Bi₂Th₂UO₁₀ in R-3m, #166, (0001) surface plane | ML-RPBE | CO adsorption energy (RPBE): 0.03 eV
NaSc₆Al₇V₃Pt in P-62m, #189, (10-10) surface plane | an ML model of the study of adsorption in HSE06 (starting from r²SCAN's structures) | HSE06 adsorption energy of N: -2.50 eV
Cu₂InAlTe₄ in I-4, #82, substitutional Fe impurity at the Al site (Fe_Al) | ML-HSE06 (remark: further charges may be stable) | (0/−) CTL above the VBM: 0.29 eV
Ti₄Ge₂NO in P6₃/mmc, #194, (21-30) surface plane | ML-r²SCAN+rVV10 | γ_surf: 1.86 J/m^2